Machine-learning estimates for real and hypothetical materials.

Q: What does ML-r2SCAN+rVV10 give for glassy W–Mg–Ca–O–N (20.2 at.% W, 8.1 at.% Mg, 5.4 at.% Ca, 50.4 at.% O and 15.9 at.% N) (remark: a learned potential made the glass)?
A: The density is 6.03 g/cm³.

Q: What does ML-r2SCAN+rVV10 give for glassy Si–Y–O–N (27.2 at.% Si, 8.1 at.% Y, 60.8 at.% O and 3.9 at.% N) (remark: a learned potential made the glass)?
A: The density is 3.05 g/cm³.

Q: What does ML-r2SCAN+rVV10 give for amorphous In39Ag5Sn56 (remark: a learned potential made the glass)?
A: The density is 6.49 g/cm³.

Task: estimate the ML-r2SCAN+rVV10 result for glassy Al–Ta–Zr–O (19.4 at.% Al, 11.8 at.% Ta, 3.5 at.% Zr and 65.4 at.% O) (remark: a learned potential made the glass).
Answer: density 5.53 g/cm³

Task: estimate the ML-r2SCAN+rVV10 result for amorphous Co48Sr27W18Al7 oxide (remark: a learned potential made the glass).
Answer: density 5.35 g/cm³

Q: What does ML-r2SCAN+rVV10 give for amorphous Zr57Hf43 oxide (remark: a learned potential made the glass)?
A: The density is 7.24 g/cm³.

Q: What does ML-r2SCAN+rVV10 give for glassy SnGeTe (atomic ratio Sn:Ge:Te = 37:19:44) (remark: a learned potential made the glass)?
A: The density is 5.87 g/cm³.

Task: estimate the ML-r2SCAN result for amorphous Si48B23Ni15P14 (remark: a learned potential made the glass).
Answer: density 4.17 g/cm³

Task: estimate the ML-r2SCAN+rVV10 result for amorphous In78Si13Sn9 oxide (remark: a learned potential made the glass).
Answer: density 6.31 g/cm³

Task: estimate the ML-r2SCAN+rVV10 result for amorphous La55Te45 oxide (remark: a learned potential made the glass).
Answer: density 5.77 g/cm³

Q: What does ML-r2SCAN+rVV10 give for glassy GeSbTeS (atomic ratio Ge:Sb:Te:S = 39:23:18:20) (remark: a learned potential made the glass)?
A: The density is 5.05 g/cm³.

Task: estimate the ML-r2SCAN+rVV10 result for glassy YAsTe (atomic ratio Y:As:Te = 40:37:23) (remark: a learned potential made the glass).
Answer: density 5.35 g/cm³

Q: What does ML-r2SCAN+rVV10 give for glassy B–Si–O–N (30.7 at.% B, 10.2 at.% Si, 44.3 at.% O and 14.8 at.% N) (remark: a learned potential made the glass)?
A: The density is 2.05 g/cm³.

Q: What does ML-r2SCAN+rVV10 give for amorphous As67Sn25Si5Al3 oxide (remark: a learned potential made the glass)?
A: The density is 4.48 g/cm³.

Q: What does ML-r2SCAN+rVV10 give for glassy Ge–B–O–N (28.1 at.% Ge, 8.9 at.% B, 50.5 at.% O and 12.6 at.% N) (remark: a learned potential made the glass)?
A: The density is 3.69 g/cm³.

Q: What does ML-r2SCAN+rVV10 give for glassy Si–La–O–N (33.8 at.% Si, 5.5 at.% La, 30.3 at.% O and 30.3 at.% N) (remark: a learned potential made the glass)?
A: The density is 3.42 g/cm³.

Q: What does ML-r2SCAN+rVV10 give for glassy WTeS (atomic ratio W:Te:S = 55:18:27) (remark: a learned potential made the glass)?
A: The density is 11.45 g/cm³.

Task: estimate the ML-r2SCAN+rVV10 result for amorphous As5Se50S45 (remark: a learned potential made the glass).
Answer: density 3.25 g/cm³

Q: What does ML-r2SCAN+rVV10 give for amorphous Sb70Zn19Ga11 oxide (remark: a learned potential made the glass)?
A: The density is 5.87 g/cm³.

Task: estimate the ML-r2SCAN+rVV10 result for glassy Ti–Nb–B–O (17 at.% Ti, 8.3 at.% Nb, 8 at.% B and 66.7 at.% O) (remark: a learned potential made the glass).
Answer: density 3.73 g/cm³

Task: estimate the ML-r2SCAN+rVV10 result for amorphous Zn55S16Al15Ge14 oxide (remark: a learned potential made the glass).
Answer: density 4.43 g/cm³

Q: What does ML-r2SCAN give for glassy TaLuPC (atomic ratio Ta:Lu:P:C = 53:5:34:8) (remark: a learned potential made the glass)?
A: The density is 12.10 g/cm³.

Task: estimate the ML-r2SCAN+rVV10 result for glassy Pb–Ti–O (23 at.% Pb, 18 at.% Ti and 59 at.% O) (remark: a learned potential made the glass).
Answer: density 6.79 g/cm³

Q: What does ML-r2SCAN+rVV10 give for glassy Si–Ca–Zr–O (18.3 at.% Si, 14.1 at.% Ca, 5.7 at.% Zr and 62 at.% O) (remark: a learned potential made the glass)?
A: The density is 3.13 g/cm³.

Task: estimate the ML-r2SCAN+rVV10 result for glassy Si–Sr–O–N (32.3 at.% Si, 7.6 at.% Sr, 36.1 at.% O and 24.1 at.% N) (remark: a learned potential made the glass).
Answer: density 3.06 g/cm³

Task: estimate the ML-r2SCAN+rVV10 result for glassy Al–Sn–O (33 at.% Al, 5.8 at.% Sn and 61.2 at.% O) (remark: a learned potential made the glass).
Answer: density 3.92 g/cm³

Task: estimate the ML-r2SCAN+rVV10 result for glassy La–Mg–B–O–N (41.4 at.% La, 4.9 at.% Mg, 2.4 at.% B, 12.3 at.% O and 38.9 at.% N) (remark: a learned potential made the glass).
Answer: density 5.91 g/cm³

Task: estimate the ML-r2SCAN+rVV10 result for glassy GeSiTe (atomic ratio Ge:Si:Te = 27:26:47) (remark: a learned potential made the glass).
Answer: density 4.72 g/cm³

Q: What does ML-r2SCAN+rVV10 give for amorphous Si59Y35Ti6 oxynitride with 35% N (remark: a learned potential made the glass)?
A: The density is 3.81 g/cm³.

Q: What does ML-r2SCAN+rVV10 give for glassy ZnGeAsTe (atomic ratio Zn:Ge:As:Te = 9:23:41:27) (remark: a learned potential made the glass)?
A: The density is 5.20 g/cm³.

Task: estimate the ML-r2SCAN+rVV10 result for glassy Al–Zr–Nb–O (24.9 at.% Al, 10.4 at.% Zr, 1.9 at.% Nb and 62.8 at.% O) (remark: a learned potential made the glass).
Answer: density 4.07 g/cm³

Task: estimate the ML-r2SCAN+rVV10 result for glassy GeSbPS (atomic ratio Ge:Sb:P:S = 9:31:46:14) (remark: a learned potential made the glass).
Answer: density 4.29 g/cm³